Throughout this document, values are a machine-learned model's estimates of what the named functional would produce, not calculations or measurements. Some random noise has been added.

This section concerns the K(110)/YB6(111) (calcium hexaboride structure) interface after the addition of 9.7e14 N atoms per square centimetre (remark: this method has passed no lab check, and failed one on pairs that react), whose work of separation in ML-r2SCAN+rVV10 is 1.6 J m-2.
Applied to the Na(110)/B-ended TiB2(0001) (aluminium diboride structure) interface after the addition of H impurities at 2.8e14 cm⁻² (remark: not checked against measurements), ML-r2SCAN gives the relaxed interfacial work of separation as 1.5 J m-2.
The ML-r2SCAN result for the relaxed separation energy per unit area of the Fe(110)/NiGe(011) (MnP structure) junction incorporating 4.7e14 N atoms per square centimetre (remark: not checked against measurements) is 2.3 J m-2.
Applied to the Cd(0001)/ZrC(001) (rock salt structure) interface with 0.60 ML of P (remark: not checked against measurements), ML-r2SCAN gives the interfacial work of separation (both surfaces relaxed, impurity retained by the one that binds it more strongly) as 0.21 J m-2.
ML-r2SCAN+rVV10 | a layer of Bi(0001) on a substrate of La2O3(0001) (A-type sesquioxide structure) with B at 5.8 atoms per nm² sandwiched between them (remark: this method failed a lab check: a work of adhesion's change between two substrates) | film-substrate work of separation (including relaxation, with the impurity remaining on the surface where it is more stable) | 0.5 J m-2
Checked the ML-r2SCAN+rVV10 work of separation (relaxed, with the impurity staying on whichever surface gives the lower energy) for a layer of AgMg(110) on a substrate of CoSi2(111) (fluorite structure) with 8.2 O atoms per square nanometre sandwiched between them (remark: this method has passed no lab check, and failed one on pairs that react) and got 2.47 J m-2.
For reference, the ML-r2SCAN relaxed adhesion energy (work per area to split the interface, minimized over which surface keeps the impurity) for Pd(111) bonded to La2O3(0001) (A-type sesquioxide structure) with 1.1e15 atoms/cm² of Cl in between (remark: not checked against measurements) is 0.9 J m-2.
The entry for a film of Ni(111) on PtCoO2(01-12) (delafossite structure) with 11.6 atoms/nm² of Al at the interface (remark: not checked against measurements) records the ML-r2SCAN interfacial work of separation (both surfaces relaxed, impurity retained by the one that binds it more strongly) as 3.27 J m-2.
In this work, the separation energy per unit area (after relaxation, impurity kept on the side that minimizes the energy) for the Os(0001)/VB(111) (CrB structure) interface after the addition of 6.7e14 atoms/cm² of N (remark: this method has passed no lab check, and failed one on pairs that react) at the ML-r2SCAN+rVV10 level is 3.6 J m-2.
For reference, the ML-r2SCAN interfacial work of separation (both surfaces relaxed, impurity retained by the one that binds it more strongly) for CaF2(111) (fluorite structure) coated with Cu(001), with Mn at a dose of 7.9e14 cm^-2 at the boundary (remark: not checked against measurements) is 0.7 J m-2.
Next is an overlayer of CoAl(110) on B-ended ScB2(0001) (aluminium diboride structure) with S at 0.75 monolayer coverage at the buried interface (remark: this method has passed no lab check, and failed one on pairs that react), where ML-r2SCAN+rVV10 puts the work of adhesion (energy per area to part the interface into relaxed surfaces, leaving the impurity where the energy is lower) at 2.7 J m-2.
In the case of the Bi(0001)/CoSi2(111) (fluorite structure) stack with Zr at an areal density of 7.4 nm^-2 between the layers (remark: this method has passed no lab check, and failed one on pairs that react), the relaxed film-substrate work of separation from ML-r2SCAN+rVV10 is about 2.7 J m-2.
[ML-r2SCAN+rVV10] The relaxed film-substrate work of separation for Au(001) on B-ended NbB2(0001) (aluminium diboride structure) with 1 ML of O between them (remark: this method has passed no lab check, and failed one on pairs that react) is 0.4 J m-2.
Question: For the Cu(001)/MoSi2(001) (molybdenum disilicide structure) junction incorporating 7.8 atoms of Cl per square nanometre (remark: not checked against measurements), what is the relaxed separation work in ML-r2SCAN? Answer: 0.3 J m-2.
The ML-r2SCAN+rVV10 prediction for the work of separation after relaxation of the interface between V(110) and LaInO3(100) (orthorhombic perovskite structure) containing 1.1e15 atoms/cm² of P (remark: this method failed a lab check: a work of adhesion's change between two substrates) is 1.2 J m-2.
In the case of NaTaO3(120) (orthorhombic perovskite structure) covered first with H impurities at 3.4e14 cm⁻² and then with Pd(001) (remark: not checked against measurements), the separation energy per unit area (after relaxation, impurity kept on the side that minimizes the energy) from ML-r2SCAN is 0.4 J m-2.
For reference, the ML-r2SCAN+rVV10 relaxed separation work for Pb(111) on Ta-ended Ta2AlC(0001) (211 MAX structure) with O at an areal density of 8.2 nm^-2 trapped beneath the film (remark: this method has passed no lab check, and failed one on pairs that react) is 0.9 J m-2.
